These calculated values have been blurred a little, so none is exact.

Approximate DFT-r2SCAN 3D migration barrier for Ga interstitial migration in InP (indium(III) phosphide) (q=+1): 0.66 eV.
Approximate DFT-HSE06 3D migration barrier for Pt interstitial migration in fluorite-type calcium difluoride (q=0): 0.72 eV.
This section concerns Co interstitial migration in bulk 2H-tungsten(IV) selenide (q=+1, unpaired electrons: 2), whose 3D migration energy Em (upper bound) in approximate DFT-r2SCAN is about 2.5 eV.
Based on approximate r²SCAN (Ansatz, unrelaxed), the n-SBH change for As substituting for Si in atomic plane 4 of the interface between amorphous Ti0.62(Si,Ge)0.38 and Si0.5Ge0.5 (site 1, coordinated by 2 Ge and 2 Si, sample 1) is estimated at -0.75 eV.
If you need the ΔE_seg (Si0.25Ge0.75 bulk → interface) for Cu as an interstitial at the interface of Ge on Si0.25Ge0.75(001) (0.79×10¹⁴ per cm²) (remark: another sort of site lies lower; the alloy is an ordered stand-in), approximate DFT-r2SCAN gives 0.05 eV.
Density functional theory with approximate DFT-r2SCAN puts the ΔE_seg (In0.5Ga0.5As bulk → interface) for Al in place of Ga or In at the interface of In0.5Ga0.5As on InP(001) (0.72×10¹⁴ per cm²) at about -0.18 eV.
The approximate DFT-HSE06 data give the E_bind (positive = bound) for Fermi level at the host's own trapped hole's level for a Sn–O defect pair (Sn(Ga)–O(i)) in monoclinic gallia as about -0.64 eV.
Note that the approximate HSE06 (Ansatz, unrelaxed, k points: 2, spin orbit: False) n-SBH change for Sb for Si in plane 2 (site 4, with 4 Si as neighbours) at a contact of amorphous Mo0.33Si0.67 on Si, sample 2 is -0.51 eV.
Within approximate DFT-HSE06, the E_bind (positive = bound) for neutral defects for As on Ga's site next to Ga on As's site in zinc-blende GaAs (F-43m) comes to 3.08 eV.
[approximate DFT-r2SCAN] The (0/-) charge transition level above the VBM for an Al–Ge defect pair (Al(Si)–Ge(Si)) in alpha-quartz silicon dioxide is 0.85 eV.
Question: For a Zr–vacancy defect pair (Zr(Y)–V(Y)) in cubic yttrium(III) oxide (Ia-3), what is the metastable (0/-) charge transition level below the CBM in approximate DFT-HSE06? Answer: 4.54 eV.
